crystal, space group, functional, electronic permittivity
RaFe₃(PO₄)₃, Imma, ML-HSE06, 3.29